Estimated by a model fitted to DFT

ferroelectric orthorhombic HfO2, N_i-Mn_Hf | ML-hybrid DFT (HSE06) (remark: shallow levels aren't counted) | (5+/4+) defect level above the top of the valence band: 0.38 eV
SiC [F-43m, no. 216], Si-vacancy-assisted migration of Si-site Bi, 3C, charge state +1 | ML-hybrid DFT (HSE06) | migration barrier: 7.03 eV